# Surrogate-model predictions for possibly hypothetical materials (not simulated directly)

Calculations on a neutral O vacancy in Ba6Pd3O (space group Cmc21) (O-rich) with ML-r2SCAN yield a formation energy of 5.3 eV.
With ML-r2SCAN+rVV10, we obtain for neutral V(Se) in Bi₂Se₂S (space group R-3m) (Se-rich conditions) a formation energy of 1.9 eV.
With ML-r2SCAN+rVV10, we obtain for a neutral S vacancy in AsS2 (space group C2) (S-rich) a formation energy of 0.5 eV.
Calculations on a neutral In vacancy in In4S5 (space group P4mm) (In-rich) with ML-r2SCAN+rVV10 yield a formation energy of 0.6 eV.
Calculations on a neutral Yb vacancy in Sr2YbSbO6 (space group P21/c) (Yb-rich) with ML-r2SCAN yield a formation energy of 10.5 eV.
Calculations on neutral V(Ca) in Ca₇In₂Te₂PbS₉ (space group Cmcm) (Ca-rich conditions) with ML-r2SCAN+rVV10 yield a formation energy of 5.8 eV.
Calculations on neutral V(Cu) in SrCu₂SnSe₄ (space group P3₁21) (Cu-rich conditions) with ML-r2SCAN yield a formation energy of 0.3 eV.
Calculations on a neutral N vacancy in ScRuN (space group P3) (N-rich) with ML-r2SCAN yield a formation energy of 2.7 eV.
Calculations on neutral V(Au) in MnPd₂Au (space group P4/mmm) (Au-rich conditions) with ML-r2SCAN yield a formation energy of 1.6 eV.
With ML-r2SCAN, we obtain for neutral V(O) in Ag₈Ti₈O₂₇ (space group P-4m2) (O-rich conditions) a formation energy of -0.1 eV.
With ML-r2SCAN+rVV10, we obtain for neutral V(Si) in GeSi₂O₆ (space group P3₂) (Si-rich conditions) a formation energy of 13.8 eV.
Calculations on neutral V(Zn) in Ba₈Sc₃ZnPtRh₃ (space group P1) (Zn-rich conditions) with ML-r2SCAN yield a formation energy of 0.6 eV.
Calculations on neutral V(S) in Ga₂SiS₃ (space group P-1) (S-rich conditions) with ML-r2SCAN+rVV10 yield a formation energy of 2.5 eV.
With ML-r2SCAN, we obtain for a neutral As vacancy in Ba3GaAs3 (space group Cmcm) (As-rich) a formation energy of 2.4 eV.
Calculations on neutral V(P) in Sr₅Pt₉P₇ (space group P-6) (P-rich conditions) with ML-r2SCAN+rVV10 yield a formation energy of 1.7 eV.
With ML-r2SCAN, we obtain for neutral V(Mg) in Lu₄Mg₃Sc₂Ge₆ (space group C2/m) (Mg-rich conditions) a formation energy of 1.1 eV.